Estimates, from a fitted model

For each compound: ML-estimated linear thermal expansion coefficient [10⁻⁶/K]; ML-estimated Debye temperature [K]; ML-estimated bulk modulus [GPa]; ML-estimated average volume per atom [Å³]; ML-estimated melting point T_m [kelvin]
NiC₂ 9.3 630 224 8.27 1400
W₆Ga₂Nd₂Na₆O₂₇ 13.0 350 77 13.46 1300
Nd₅O₁₀Te₂Br₃ 14.5 270 66 18.61 1700
Cr₃InN₀.₈₄₅₅H₀.₀₄₄₅ 9.4 440 171 12.54 1500
AlNb₃As₂ 9.0 400 163 16.74 2000
Na0.94Ti0.16Zn0.84O2 15.4 420 74 12.91 1300
Fe0.05Mn2.95CuN0.74 12.6 430 119 12.24 1300
orthorhombic SnZr₃O₈ [Pbcn, #60] 5.9 540 184 11.78 2300
triclinic Cl₄GaN₂Rb₁₃ [P-1, #2] 36.9 130 12.2 39.7 670
Ti₀.₉₄₀₈Hf₀.₀₁₉₂Cr₁.₉₂Mo₀.₁₂ 7.2 490 187 13.93 1900
Fe₃N₁.₀₁₂Sn₀.₀₈₈ 11.6 410 161 10.50 1300
CsLuS₂O₈ 20.3 270 32.6 15.70 1200
Rh₂.₄Mn₀.₆Si 10.2 360 221 13.44 1600
Ti₃Si₀.₄Ge₀.₆C₂ 9.2 730 174 12.15 2500
La2Te2S 12.7 220 54 31.1 1800
Zr2MgC 7.6 410 100 18.31 1900
Fe2H28La9Ti2 14.4 370 67 11.35 1300
HgNiCS₄ 16.0 190 29.7 19.76 880
PbScSe(PSe4) 13.3 180 33.9 25.7 1100
Y₂CaO₄ 11.3 490 121 13.82 2400
TaNdS₄ 10.8 270 77 21.7 1600
AlTaHfC 7.1 420 189 14.99 2700
Zn₆Cs₂S₇ 16.8 250 39.9 24.0 1400
chromium(II) oxide 8.6 510 150 10.27 2300
MnCo₁.₇₉Fe₀.₂₁O₄ 11.3 490 178 10.10 1700
CoMgGeO₄ 9.0 600 166 10.42 1900
MgInZr₂ 11.6 290 80 21.9 1500
rhombohedral SnGa₂SrS₆ [R3, #146] 11.0 260 39.3 23.6 1200
Cr₂Pr₂Si₃ 11.6 330 93 18.89 1600
Cr₂LiO₄ 11.0 580 139 9.69 1800
Ni₂Re₂O₇ 6.4 480 228 10.22 1600
CrCa₃N₄ 12.3 470 90 14.77 1800